Output of a DFT surrogate (not simulated directly).

the NaTaO3/KNbO3 heterojunction on SrTiO3(001) was studied in an ML model of a dielectric-dependent hybrid+SOC (remark: this method failed a lab check), where its valence band lineup (NaTaO3 measured from KNbO3) equals -0.31 eV.
BaTi0.5Ge0.5O3/Ba0.5Pb0.5Zr0.5Ge0.5O3 on BaTi0.5Ge0.5O3(001) was studied in an ML model of a dielectric-dependent hybrid+SOC (remark: this method failed a lab check), where its valence band lineup (BaTi0.5Ge0.5O3 measured from Ba0.5Pb0.5Zr0.5Ge0.5O3) equals -0.48 eV.
Within an ML model of a dielectric-dependent hybrid+SOC, the β-(AlxGa1−x)2O3 (x = 0.75)/β-(AlxGa1−x)2O3 (x = 0.375) heterojunction on β-AlIn0.25Ga0.75O3(010) (remark: this method failed a lab check) is found to have a valence band lineup (β-Al1.5Ga0.5O3 measured from β-Al0.75Ga1.25O3) of -0.16 eV.
the LaGaxSc1−xO3 (x = 0.75)/NaSbO3 heterojunction on LaScO3(001) was studied in an ML model of a dielectric-dependent hybrid+SOC (remark: this method failed a lab check), where its valence band lineup (LaGa0.75Sc0.25O3 measured from NaSbO3) equals 0.43 eV.
Within an ML model of a dielectric-dependent hybrid+SOC, the YInO3/PbTiO3 heterojunction on KNbO3(001) (remark: this method failed a lab check) is found to have a valence band lineup (YInO3 measured from PbTiO3) of -1.01 eV.
Within an ML model of a dielectric-dependent hybrid+SOC, the BaHfxTi1−xO3 (x = 0.75)/BaSnO3 heterojunction on Ba0.5Sr0.5ZrO3(001) (remark: this method failed a lab check) is found to have a valence band lineup (BaHf0.75Ti0.25O3 measured from BaSnO3) of 0.28 eV.
Within an ML model of a dielectric-dependent hybrid+SOC, LaAl0.75Sc0.25O3/CaSnO3 on BaSn0.25Ti0.75O3(001) (remark: this method failed a lab check) is found to have a valence band lineup (LaAl0.75Sc0.25O3 measured from CaSnO3) of 0.77 eV.
Within an ML model of a dielectric-dependent hybrid+SOC, the β-(AlxGa1−x)2O3 (x = 0.625)/β-AlxIn1−xGaO3 (x = 0.5) heterojunction on β-Al0.25In0.25Ga1.5O3(001) (remark: this method failed a lab check) is found to have a valence band lineup (β-Al1.25Ga0.75O3 measured from β-Al0.5In0.5GaO3) of -0.38 eV.
Within an ML model of a dielectric-dependent hybrid+SOC, the KTaO3/PbSnO3 heterojunction on KTaO3(001) (remark: this method failed a lab check) is found to have a valence band lineup (KTaO3 measured from PbSnO3) of -0.60 eV.
β-AlIn0.5Ga0.5O3/β-Al0.5Ga1.5O3 on β-Al0.75In0.5Ga0.75O3(001) was studied in an ML model of a dielectric-dependent hybrid+SOC (remark: this method failed a lab check), where its valence band lineup (β-AlIn0.5Ga0.5O3 measured from β-Al0.5Ga1.5O3) equals -0.09 eV.
the β-Al0.25In0.5Ga1.25O3/β-Ga2O3 heterojunction on β-Al0.75In0.5Ga0.75O3(010) was studied in an ML model of a dielectric-dependent hybrid+SOC (remark: this method failed a lab check), where its valence band lineup (β-Al0.25In0.5Ga1.25O3 measured from β-Ga2O3) equals 0.08 eV.
Within an ML model of a dielectric-dependent hybrid+SOC, NaSbO3/Ca0.5Pb0.5Sn0.75Ge0.25O3 on LaAl0.5Sc0.5O3(001) (remark: this method failed a lab check) is found to have a valence band lineup (NaSbO3 measured from Ca0.5Pb0.5Sn0.75Ge0.25O3) of -1.57 eV.
the LaGaxSc1−xO3 (x = 0.75)/AgTaO3 heterojunction on SrTiO3(001) was studied in an ML model of a dielectric-dependent hybrid+SOC (remark: this method failed a lab check), where its valence band lineup (LaGa0.75Sc0.25O3 measured from AgTaO3) equals -0.72 eV.
Within an ML model of a dielectric-dependent hybrid+SOC, the β-(InxGa1−x)2O3 (x = 0.125)/β-AlInxGa1−xO3 (x = 0.25) heterojunction on β-AlGaO3(001) (remark: this method failed a lab check) is found to have a valence band lineup (β-In0.25Ga1.75O3 measured from β-AlIn0.25Ga0.75O3) of 0.16 eV.
Within an ML model of a dielectric-dependent hybrid+SOC, β-Al1.5In0.5O3/β-Al1.25In0.25Ga0.5O3 on β-Ga2O3(001) (remark: this method failed a lab check) is found to have a valence band lineup (β-Al1.5In0.5O3 measured from β-Al1.25In0.25Ga0.5O3) of -0.05 eV.
Within an ML model of a dielectric-dependent hybrid+SOC, the β-AlxIn1−xGaO3 (x = 0.75)/β-Al0.25In0.5Ga1.25O3 heterojunction on β-Al2O3(010) (remark: this method failed a lab check) is found to have a valence band lineup (β-Al0.75In0.25GaO3 measured from β-Al0.25In0.5Ga1.25O3) of -0.15 eV.